Neural-network predictions.

1. Cu1 Ir2 O4 (space group Fd-3m, no. 227), point defect Va(Ir)×, Ir-rich limit: ML-r2SCAN defect formation enthalpy ΔHf 0.42 eV
2. La1 N2 Sc1 (space group R-3m, no. 166), point defect Va(N)×, N-rich limit: ML-r2SCAN defect formation enthalpy ΔHf 2.13 eV
3. CuAlO2 (space group R-3m), neutral Al vacancy, Al-rich: ML-r2SCAN defect formation enthalpy ΔHf 9.04 eV
4. Hf5 La1 N6 (space group C2/m, no. 12), point defect Va(N)×, N-rich limit: ML-r2SCAN defect formation enthalpy ΔHf 3.64 eV
5. Lu1 O6 Y3 (space group C2, no. 5), point defect Va(O)×, O-rich limit: ML-r2SCAN defect formation enthalpy ΔHf 6.98 eV
6. Ca3 Fe2 O7 (space group P2_1, no. 4), point defect Va(O)×, O-rich limit: ML-PBEsol defect formation enthalpy ΔHf 0.97 eV
7. Al3 Cu1 Hf3 Pd2 (space group P-62m, no. 189), point defect Va(Al)×, Al-rich limit: ML-r2SCAN defect formation enthalpy ΔHf 2.75 eV
8. Ag1 Ba1 P1 (space group P6_3/mmc, no. 194), point defect Va(Ag)×, Ag-rich limit: ML-r2SCAN defect formation enthalpy ΔHf 0.32 eV